Formula & Space group & Method & Refractive index in the long-wavelength limit \\
\hline
rhombohedral Ca$_{3}$MgBr$_{8}$ & R-3m & ML-r2SCAN+rVV10 shifted to the HSE06 gap & 1.78 \\
tetragonal FrRb$_{2}$F$_{3}$ & I4/mmm & ML-r2SCAN shifted to the HSE06 gap & 1.481 \\
rhombohedral MgPo(FeO$_{3}$)$_{2}$ & R-3 & ML-r2SCAN shifted to the HSE06 gap & 2.31 \\
trigonal ordered Sr$_{0.5}$Ca$_{0.5}$In$_{2}$O$_{4}$ & P-31m & ML-r2SCAN shifted to the HSE06 gap & 1.90 \\